ML estimates for known or invented materials (not simulated directly):

When a-Si0.65B0.31P0.04Ox is calculated with ML-r²SCAN (remark: a learned potential made the glass), the static dielectric constant is 3.67.
We ran ML-r2SCAN+rVV10 with HSE06 band edges on the point defect Vac(Br) in RbGaThBr6 [P-31c] (remark: further charges may be stable) and found that its transition level above valence band (+1/0) is 2.59 eV.
When TaTi2N3 [I4/mmm] is calculated with ML-r²SCAN, the phonon-limited resistivity at 300 K is 25.4 μΩ cm.
We ran ML-r2SCAN+rVV10 on the CaSeO3 bilayer (remark: this method failed a lab check) and found that its work of separation is 0.311 J/m².
When the (010) surface of Sc17Ir6ReO36 [P1] is calculated with ML-r²SCAN, the surface energy is 1.42 J/m².
When the point defect Vac(O)^{×} in Sc4InO3 [P63/mmc] (O-rich) is calculated with ML-r²SCAN, the formation energy is 6.11 eV.
We ran ML-r2SCAN+rVV10 with HSE06 band edges on rhombohedral Bi4Se3(0001) deposited on hexagonal aluminum nitride (11-20), lattice match 2 (remark: this method failed a lab check) and found that its electron barrier is 3.40 eV.
We ran ML-HSE06 with spin–orbit coupling on AlAs0.4375Sb0.5625/GaAs0.875Sb0.125 on InP(001) (remark: this method failed a lab check) and found that its electron barrier from the first layer into the second is -0.68 eV.
When Be2Ge2AsP3 [C2] is calculated with ML-r²SCAN, the electronic permittivity by r2SCAN is 10.1.
When the (10-10) surface of LiPo4Te3 [P3121] is calculated with ML-r2SCAN+rVV10, the surface energy is 0.32 J/m².
We ran ML-r2SCAN+rVV10 on a-Ta0.46Bi0.42Zr0.12Ox (remark: a learned potential made the glass) and found that its density is 8.02 g/cm³.
We ran ML-r²SCAN on the (110) surface of SrGa4 [I4/mmm] and found that its surface energy is 0.80 J/m².
We ran ML-HSE on Y3Co4Ge4 [Immm] and found that its predicted band gap is 0.00 eV.
We ran ML-r2SCAN+rVV10 on Sc2GaC9N15 [P-3m1] and found that its shear modulus is 16.2 GPa.
When the point defect Vac(Ga)^{×} in Au8Ga [Immm] (Ga-rich) is calculated with ML-r²SCAN, the formation energy is 0.47 eV.
We ran ML-r²SCAN on GeFe5Ga4 [P4/mmm] (remark: without LO-TO splitting) and found that its highest zone-center phonon is 277 cm⁻¹.